To the reader: each result here is what a machine-learned model estimates the named functional would give, not a calculation or measurement. Some random noise has been added.

We report the ML-estimated r2SCAN meta-GGA impurity-modified work of separation for an overlayer of Cu(111) on TaSi2(0001) with C at 0.54 monolayer coverage at the buried interface (remark: not checked against measurements) as about 2.1 J/m2.
The ML-estimated r2SCAN meta-GGA data give the work of separation after relaxation for the Cu(111)/B-terminated ReB2(0001) stack with Cl at 0.44 monolayer coverage between the layers (remark: not checked against measurements) as about 0.09 J/m2.
We consider an overlayer of Rh(001) on ThO2(111) with 1.4e15 atoms/cm² of B at the buried interface (remark: this method failed a lab check: a work of adhesion's change between two substrates), for which the ML-estimated r²SCAN+rVV10 work of adhesion (energy per area to part the interface into relaxed surfaces, leaving the impurity where the energy is lower) is 1.7 J/m2.
Going by ML-estimated r2SCAN meta-GGA, the relaxed work of separation for the interface between Pt(111) and LaInO3(001) containing 9.2 atoms/nm² of S (remark: not checked against measurements) should be 0.4 J/m2.
The work of separation after relaxation for Ru(0001)/Ti-terminated PbTiO3(100) with F impurities at 1.2e15 cm⁻² between film and substrate (remark: not checked against measurements), according to ML-estimated r2SCAN meta-GGA, is 0.9 J/m2.
Density functional theory with ML-estimated r²SCAN+rVV10 puts the impurity-modified work of separation for the Mo(110)/Co-terminated CoSi(111) stack with O at an areal density of 5.0 nm^-2 between the layers (remark: this method has passed no lab check, and failed one on pairs that react) at about 2.5 J/m2.
In ML-estimated r2SCAN meta-GGA, the relaxed separation work (lower of the values for leaving the impurity on the film or on the substrate) associated with an interface holding 0.81 ML of N between Zn(0001) and Ti-terminated Ti5Si3(10-11) (remark: not checked against measurements) is 0.3 J/m2.
Within ML-estimated r²SCAN+rVV10, the separation energy per unit area (after relaxation, impurity kept on the side that minimizes the energy) for the Ir(111)/TiN(110) junction incorporating B at a coverage of 0.70 ML (remark: this method has passed no lab check, and failed one on pairs that react) comes to about 4.8 J/m2.
Property: relaxed work of separation; system: the La(111)/B-terminated ZrB2(0001) boundary decorated with 1.0e15 atoms/cm² of O (remark: this method has passed no lab check, and failed one on pairs that react); ML-estimated r²SCAN+rVV10 value: 0.7 J/m2.
Estimated separation energy per unit area (after relaxation, impurity kept on the side that minimizes the energy) for Ru(0001) on baddeleyite-structured HfO2(001) with 6.3e14 B atoms per square centimetre where the two meet (remark: not checked against measurements) (ML-estimated r2SCAN meta-GGA): 1.6 J/m2.
Our ML-estimated r²SCAN+rVV10 estimate of the relaxed work of separation (cost per unit area of detaching the film, with the impurity on the more favourable face) for Sr(001) on LaScO3(100) with O at a dose of 8.7e14 cm^-2 where the two meet (remark: this method failed a lab check: a work of adhesion's change between two substrates) is 0.6 J/m2.
Our ML-estimated r²SCAN+rVV10 estimate of the work of separation after relaxation for a film of Sn(100) on V-terminated V2AlC(0001) with H at an areal density of 12.2 nm^-2 at the interface (remark: this method has passed no lab check, and failed one on pairs that react) is 1.1 J/m2.
The ML-estimated r2SCAN meta-GGA result for the relaxed film-substrate work of separation of an overlayer of Cu3Au(111) on tetragonal zirconia-structured ZrO2(101) with 1.0e15 P atoms per square centimetre at the buried interface (remark: not checked against measurements) is about 0.3 J/m2.
Our ML-estimated r²SCAN+rVV10 estimate of the work of separation (relaxed, with the impurity staying on whichever surface gives the lower energy) for the Zn(0001)/NbB(111) interface with S at 12.1 atoms per nm² (remark: this method has passed no lab check, and failed one on pairs that react) is 1.09 J/m2.
With the ML-estimated r²SCAN+rVV10 functional, the interfacial work of separation for the interface between Rh(001) and tetragonal zirconia-structured HfO2(001) containing F at a coverage of 0.89 ML (remark: this method failed a lab check: a work of adhesion's change between two substrates) works out to 1.0 J/m2.
For the Ru(0001)/PdCoO2(01-12) interface after the addition of B at 0.25 monolayer coverage (remark: this method has passed no lab check, and failed one on pairs that react), the relaxed work of adhesion expected from ML-estimated r²SCAN+rVV10 is 3.1 J/m2.
At the ML-estimated r2SCAN meta-GGA level, the film-substrate work of separation (including relaxation, with the impurity remaining on the surface where it is more stable) for Bi(0001)/Ti-terminated Ti2AlN(0001) with an amount of Ti equivalent to 0.43 ML between film and substrate (remark: not checked against measurements) is 2.56 J/m2.
Q: What is the ML-estimated r2SCAN meta-GGA work of separation after relaxation for B-terminated W2B(001) covered first with F impurities at 2.2e14 cm⁻² and then with Zn(0001) (remark: not checked against measurements)? A: about 1.4 J/m2.
